Estimates, from a fitted model

For each compound: ML-estimated coefficient of thermal conductivity [W/(m K)]; ML-estimated microhardness [HV]; ML-estimated formation enthalpy [eV/atom]
PdSeO: 8.4 383 -0.46
Yb2Se5O13: 2.21 373 -1.69
BeAl1.99Cr0.01O4: 31.2 1813 -3.43
MnNa9K3Se7: 1.55 86 -1.22
Co2NaCs3O8: 1.13 280 -1.29
Ge0.03Si0.97O2: 5.1 1160 -3.11
Pb2Yb2O7: 1.99 1013 -2.29
MgGeAs2: 8.4 565 -0.34